Estimated by a model fitted to DFT

Q: What does ML-estimated HSE06 give for one Mn atom in place of a host Ga atom immediately neighbouring substitutional Na on the Ga site in alpha-GaN?
A: The binding energy with pair and constituents neutral is 1.83 eV.

Q: What does ML-predicted HSE06 give for P occupying one O site and Li substituting for Hf on neighbouring sites in HfZrO4 (Pc) (an ordered alloy)?
A: The energy lowering upon pairing, Li_Hf(-3) + P_O(+3) → Li_Hf–P_O(0) is 3.33 eV.

Task: estimate the ML-HSE06 result for nitrogen at an oxygen site beside nitrogen at an oxygen site in rutile SnO2.
Answer: pair binding energy (N_O(0) + N_O(0) → N_O–N_O(0)) 0.32 eV

Task: estimate the ML-HSE06 result for the Ti_Zn-V_Zn complex in zinc-blende ZnSe (remark: shallow levels aren't counted).
Answer: transition level above valence band (+2/+1) 0.01 eV

Task: estimate the estimated HSE06 result for beryllium replacing a hafnium atom paired with a tantalum atom occupying a hafnium site in m-HfO2 (remark: shallow levels aren't counted).
Answer: transition level above valence band (-1/-2) 5.06 eV

Q: What does ML-predicted HSE06 give for C occupying one O site next to the In-on-Zr substitution in monoclinic ZrO2 (P21/c) (remark: shallow levels aren't counted)?
A: The ε(0/-3) referenced to the valence band edge is 3.24 eV.

Task: estimate the ML-HSE06 result for interstitial Fe next to interstitial Zn in zincite (ZnO) (remark: shallow levels aren't counted).
Answer: transition level above valence band (+2/+1) 2.38 eV

Q: What does estimated HSE06 give for the In vacancy paired with substitutional Fe on the In site at nearest-neighbour distance in bixbyite In2O3 (Ia-3)?
A: The binding energy (positive if they attract) (Fe_In(0) + v_In(-3) → Fe_In–v_In(-3)) is 0.08 eV.

Q: What does ML-HSE06 give for a Re atom occupying an In site beside a Cu atom occupying an In site in ZB InP?
A: The binding energy of the complex formed via Cu_In(-1) + Re_In(+2) → Cu_In–Re_In(+1) is 0.68 eV.

Task: estimate the ML-HSE06 result for a complex of Ba at a Ge site and Sn substituting for Ge in diamond-cubic Ge.
Answer: binding energy when E_F lies at mid-gap 0.33 eV

Task: estimate the ML-predicted HSE06 result for Ga on the O site paired with Mg replacing a Si atom in alpha-quartz SiO2 (remark: shallow levels aren't counted).
Answer: ε(+2/+1) referenced to the valence band edge 1.99 eV

Task: estimate the surrogate HSE06 result for interstitial Si next to Sc substituting for Si in diamond cubic Si (Fd-3m).
Answer: binding energy (positive if they attract) (Sc_Si(-1) + Si_i(0) → Sc_Si–Si_i(-1)) 1.04 eV